Learned estimates of DFT results for known or invented materials (not simulated directly):

cubic Ba2YSbO6 (Fm-3m)
functional: ML-r2SCAN meta-GGA
electronic permittivity: 3.95

orthorhombic Ac2Zr2O5Se2 (Cmm2)
functional: ML-r2SCAN meta-GGA
electronic permittivity: 5.38

monoclinic La2GaAlO6 (P2_1/c)
functional: ML-r2SCAN meta-GGA
electronic permittivity: 4.51

orthorhombic cesium orthoarsenate (Pmmn)
functional: ML-r2SCAN meta-GGA
electronic permittivity: 2.77

NaYGeSe4 (Pnma)
functional: ML-r2SCAN meta-GGA
electronic permittivity: 5.53

monoclinic La5ScMoO12 (P2_1)
functional: ML-HSE06 hybrid DFT
electronic permittivity: 4.26

orthorhombic bismuth(III) phosphate (Pnma)
functional: ML-HSE06, on the structure from r²SCAN+U
electronic permittivity: 3.80

hexagonal CdSbO2Cl (P6_3cm)
functional: ML-r2SCAN meta-GGA
electronic permittivity by r2SCAN: 4.24

orthorhombic scandium oxyfluoride (Fddd)
functional: ML-HSE06 hybrid DFT
electronic permittivity: 3.12

orthorhombic SnSiSe4 (Ima2)
functional: ML-r²SCAN and r²SCAN+rVV10
electronic permittivity: 5.95

rhombohedral P2Te2S (R-3m)
functional: ML-r2SCAN meta-GGA
electronic permittivity by r2SCAN: 28.9

orthorhombic lanthanum dicyanamide (Cmcm)
functional: ML-HSE06 hybrid DFT
electronic permittivity: 2.90

rhombohedral Ga3CoO7 (R-3m)
functional: ML-r²SCAN+U
electronic permittivity: 7.04

monoclinic RbCoF4·2H2O (C2/c)
functional: ML-HSE06 hybrid DFT
electronic permittivity: 2.20

trigonal LiSr2TcH6 (P-3m1)
functional: ML-HSE06 hybrid DFT
electronic permittivity: 4.41

orthorhombic lithium metasilicate (Cmc2_1)
functional: ML-r2SCAN meta-GGA
electronic permittivity by r2SCAN: 2.57